Estimates, from a fitted model

# ML-estimated atomic volume Ω [Å³]; ML-estimated hardness [GPa]; ML-estimated polycrystalline bulk modulus [GPa]; ML-estimated modulus of rigidity [GPa]; ML-estimated total thermal conductivity [W/(m K)]
Rb2TiF6 = 16.41 1.4 24.2 14.1 1.65
Ce2B5F21 = 12.98 3.7 34.3 20.4 2.31
C2H7B7P2SeCl = 12.25 3.5 20.9 13.3 3.93
BaP = 33.2 2.8 37.3 19.9 1.77
MnIrO3 = 10.72 10 207 68 6.8
HgH8C2O2N4Cl2 = 11.65 0.69 15.7 7.3 0.88
HfSn2O6 = 11.97 11 209 106 26.9
BeSi6H4O2Cl4 = 19.47 2.7 14.9 9.7 3.17
NdH3PdSeO7 = 12.38 3.2 43.6 19.0 1.85
SiPt3 = 14.41 4.6 242 67 5.4
PrZn5 = 17.98 3.9 77 44.7 22.1
NaMnH2CSeO6 = 11.60 1.9 45.3 20.0 1.37
In2CsS3.15O0.35 = 28.8 1.9 25.2 12.9 0.81
Sr2BeSi2O7 = 12.78 7.5 115 57 2.68
K3LaGe3H2S10 = 24.7 1.7 21.3 12.0 0.78
Rb2LiBH6 = 14.01 1.9 16.2 11.3 1.40
Ba4Co3Si3C15 = 14.93 10 86 49.2 5.3
HfNi6Sb2 = 13.79 5.1 155 57 10.3
TbIr2SiC = 14.84 8 200 84 13.8
Cd2Fe3As7O24 = 12.92 6.1 80 38.1 3.55
NaInH8N4 = 10.34 2.0 25.2 15.4 2.88
HfSe0.2S1.8 = 22.7 2.8 40.7 27.3 4.41
Rb20Si3Pt8O12 = 25.3 2.2 31.8 13.3 0.75
RhGe3 = 16.79 5.7 125 57 10.1
MgVCoHO5 = 10.60 5.8 93 45.2 2.65
AlO2BrF2 = 13.92 4.1 33.7 27.6 2.36
Ba7HCrF2NO5 = 20.3 4.0 58 26.5 0.87
SnSb4Se7 = 27.0 0.9 40.4 20.3 0.74
FeZnO3 = 10.06 9 185 63 4.94
Mn2Al5Se3F13 = 14.62 4.2 68 33.6 2.33
ordered Al0.5Ga0.5F3 = 11.27 4.9 34.4 54 7.7
Ho3Al2Co3O12 = 10.57 16 188 100 4.22